Compound; Space group; System; Theory; Result
Li2MoN2; P63/mmc, No. 194; -; ML-r²SCAN; predicted band gap 0.69 eV
Al3V3Ni2O16; Cc, No. 9; V–Ni antisite pair, charge: 0; ML-r2SCAN+U; defect formation energy E_form of a closely spaced antisite pair 1.08 eV